Surrogate-model predictions

{"compound": "P63/m Nb3Se4 (10-10)/P-3m1 La2O3 (0001) stack", "method": "ML-r2SCAN+rVV10", "remark": "this method failed a lab check: work of separation", "W_sep [J m-2]": 1.16}
{"compound": "Pnma NiSi (111)/P63/mmc Tl (0001) stack", "method": "ML-r2SCAN+rVV10", "W_sep [J m-2]": 1.8}
{"compound": "Pnma PdGe (101)/R-3c Ti2O3 (0001) stack", "method": "ML-r2SCAN+rVV10", "W_sep [J m-2]": 2.04}
{"compound": "P63/mmc TiSe (10-10)/I4/mcm Mo5Ge3 (110) stack", "method": "ML-r2SCAN+rVV10", "W_sep [J m-2]": 2.32}
{"compound": "R-3m KSmS2(10-11) on Fm-3m MgO(100)", "method": "ML-r2SCAN+rVV10", "W_sep [J m-2]": 0.27}
{"compound": "Pm-3m HfRu (100)/R-3m Ti8C5 (01-15) stack", "method": "ML-r2SCAN+rVV10", "W_sep [J m-2]": 4.89}
{"compound": "P4/mmm FePt (100)/P-3m1 SrMg2As2 (10-11) stack", "method": "ML-r2SCAN+rVV10", "remark": "this method failed a lab check: work of separation", "W_sep [J m-2]": 1.6}
{"compound": "P63/mmc Ru (0001)/Cmcm AgCuS (001) stack", "method": "ML-r2SCAN+rVV10", "remark": "this method failed a lab check: work of separation", "W_sep [J m-2]": 2.71}
{"compound": "P-3m1 MgCl2 (0001)/P-62m CaAgAs (10-10) stack", "method": "ML-r2SCAN+rVV10", "W_sep [J m-2]": 0.32}
{"compound": "F-43m GaSb(110) on R-3 ZnTiO3(10-14)", "method": "ML-r2SCAN+rVV10", "W_sep [J m-2]": 0.47}
{"compound": "Al(001) on MgF2(110) (rutile structure)", "method": "ML-r2SCAN+rVV10", "remark": "this method failed a lab check: a work of adhesion's change between two substrates", "W_sep [J m-2]": 0.41}
{"compound": "Fm-3m Ac (100)/F-43m AgI (100) stack", "method": "ML-r2SCAN+rVV10", "remark": "this method failed a lab check: work of separation", "W_sep [J m-2]": 1.57}
{"compound": "Pm-3m TiRe(110) on Fd-3m TiW(100) [bcc (100)]", "method": "ML-r2SCAN+rVV10", "W_sep [J m-2]": 4.82}
{"compound": "Fd-3m La2Sn2O7(100) on Fm-3m SrTe(100)", "method": "ML-r2SCAN+rVV10", "W_sep [J m-2]": 1.29}
{"compound": "Fm-3m Rh (111)/Fm-3m HoTe (100) stack", "method": "ML-r2SCAN+rVV10", "W_sep [J m-2]": 2.84}
{"compound": "P-3m1 Ti2O(0001) on Fm-3m BaF2(111)", "method": "ML-r2SCAN+rVV10", "remark": "this method failed a lab check: work of separation", "W_sep [J m-2]": 1.1}
{"compound": "In (101)/SiC (10−10) (4H type)", "method": "ML-r2SCAN+rVV10", "remark": "this method failed its lab check", "W_sep [J m-2]": 2.12}
{"compound": "Pt (001)/B-ended aluminium diboride-structured NbB2 (0001)", "method": "ML-r2SCAN+rVV10", "remark": "this method has passed no lab check, and failed one on pairs that react", "W_sep [J m-2]": 4.66}
{"compound": "Pm-3m BaNbO3 (100)/P-6m2 WN (10-10) stack", "method": "ML-r2SCAN+rVV10", "W_sep [J m-2]": 2.42}
{"compound": "CuPd (110)/Pt-ended delafossite-structured PtCoO2 (0001)", "method": "ML-r2SCAN+rVV10", "remark": "this method has passed no lab check, and failed one on pairs that react", "W_sep [J m-2]": 4.88}
{"compound": "Cmcm Hf3AlN (001)/Im-3m V (100) stack", "method": "ML-r2SCAN+rVV10", "W_sep [J m-2]": 3.79}
{"compound": "Pnma SrRuO3(010) on P42/mnm SnO2(100)", "method": "ML-r2SCAN+rVV10", "remark": "this method failed a lab check: work of separation", "W_sep [J m-2]": 1.13}
{"compound": "Pm-3m RuAl (110)/Fd-3m ZnRh2O4 (110) stack", "method": "ML-r2SCAN+rVV10", "remark": "this method failed a lab check: work of separation", "W_sep [J m-2]": 3.21}
{"compound": "Pm-3m Fe4N(100) on I4/mmm Ba4Sb2O(001)", "method": "ML-r2SCAN+rVV10", "remark": "this method failed a lab check: work of separation", "W_sep [J m-2]": 1.32}
{"compound": "P4/nmm PbBrF (001)/Fm-3m SrTe (100) stack", "method": "ML-r2SCAN+rVV10", "W_sep [J m-2]": 0.26}
{"compound": "P63/mmc NiSb (10-11)/P6/mmm LaGa2 (10-12) stack", "method": "ML-r2SCAN+rVV10", "W_sep [J m-2]": 2.36}
{"compound": "P-4m2 InGaSb2 (001) [zincblende (100)]/Pnnm CaCl2 (100) stack", "method": "ML-r2SCAN+rVV10", "W_sep [J m-2]": 0.23}
{"compound": "R-3m HgIn (10-14)/Pnma Li3PO4 (100) stack", "method": "ML-r2SCAN+rVV10", "remark": "this method failed a lab check: work of separation", "W_sep [J m-2]": 0.37}
{"compound": "Cmcm LaRh (111)/Fm-3m NaH (100) stack", "method": "ML-r2SCAN+rVV10", "remark": "this method failed a lab check: work of separation", "W_sep [J m-2]": 0.6}
{"compound": "Fm-3m CaS(100) on P21/c Ag2SiS3(001)", "method": "ML-r2SCAN+rVV10", "W_sep [J m-2]": 0.52}
{"compound": "Cmcm Ca3VN3(010) on R-3 ZnSnF6(01-12)", "method": "ML-r2SCAN+rVV10", "W_sep [J m-2]": 1.15}
{"compound": "Fm-3m ThN (100)/P4/mmm TiAl (001) stack", "method": "ML-r2SCAN+rVV10", "W_sep [J m-2]": 2.65}